{"compound": "SiYOxNy glass (Si:Y = 89:11, O:N = 63:37)", "method": "ML-r2SCAN+rVV10", "remark": "a learned potential made the glass", "Young's modulus [GPa]": 127}
{"compound": "NiPdAs2", "space_group": "Pmc21", "system": "(110) surface plane", "method": "ML-r2SCAN meta-GGA", "adsorption energy of S by r2SCAN [eV]": -0.35}
{"compound": "amorphous Ni63Al32B5", "method": "ML-r2SCAN meta-GGA", "remark": "a learned potential made the glass", "formation energy [eV/atom]": -0.36}
{"compound": "RuNiAl2Te4", "space_group": "I-4", "system": "neutral Ni vacancy, Ni-rich", "method": "ML-r2SCAN+rVV10", "formation energy [eV]": 0.28}
{"compound": "FePd2Au", "space_group": "P4/mmm", "system": "(111) surface", "method": "ML-r2SCAN meta-GGA", "surface energy [J/m2]": 1.41}
{"compound": "TaLuOxNy glass (Ta:Lu = 81:19, O:N = 50:50)", "method": "ML-r2SCAN+rVV10", "remark": "a learned potential made the glass", "formation energy [eV/atom]": -2.26}
{"compound": "amorphous Si67Co26Na7 oxide", "method": "ML-r2SCAN+rVV10", "remark": "a learned potential made the glass", "formation energy [eV/atom]": -2.71}
{"compound": "amorphous In90Si10 oxide", "method": "ML-r2SCAN+rVV10", "remark": "a learned potential made the glass", "density [g/cm³]": 6.47}
{"compound": "HfSnS3", "space_group": "Pnma", "system": "interchange of one Hf atom and one Sn atom, charge: 0", "method": "ML-r2SCAN+rVV10", "energy to exchange two nearby atoms [eV]": 2.89}
{"compound": "TiC2", "space_group": "P6222", "system": "C and Ti on each other's sites, charge: 0", "method": "ML-r2SCAN meta-GGA", "energy to exchange two nearby atoms [eV]": 7.84}
{"compound": "C16H18N2O", "space_group": "P-1", "method": "ML-HSE06 hybrid DFT", "estimated band gap [eV]": 3.82}
{"compound": "Sc8Cr2O3F19", "space_group": "P-31c", "method": "ML-r2SCAN+U", "formation energy [eV/atom]": -3.78}